Surrogate-model predictions:

1. Cd(0001) on BeAl2O4(101) (olivine structure): ML-r2SCAN+rVV10 (remark: this method failed a lab check) work of separation W_sep 0.67 J m-2
2. CuAu(101) on TiSi(110) (FeB structure): ML-r2SCAN+rVV10 (remark: this method failed a lab check) work of separation W_sep 2.55 J m-2
3. interface between Pt(001) and Si₂N₂O(010): ML-r2SCAN+rVV10 (remark: this method failed a lab check) work of separation W_sep 2.33 J m-2
4. interface between Pb(001) and B-ended MoB₂(0001): ML-r2SCAN+rVV10 (remark: this method failed a lab check) work of separation W_sep 1.42 J m-2
5. interface between Sb(0001) and Ti-ended Ti₂AlN(0001): ML-r2SCAN+rVV10 (remark: this method failed a lab check) work of separation W_sep 2.17 J m-2
6. Ag(001) on Ti-ended Ti2AlC(0001) (211 MAX structure): ML-r2SCAN+rVV10 (remark: this method failed a lab check) work of separation W_sep 3.28 J m-2
7. Ir(111) on Si3N4(10−10) (β-silicon nitride structure): ML-r2SCAN+rVV10 (remark: this method failed a lab check) work of separation W_sep 2.42 J m-2
8. Pd(111) on TaN-ended TaN(0001) (ε-TaN structure): ML-r2SCAN+rVV10 (remark: this method failed a lab check) work of separation W_sep 2.57 J m-2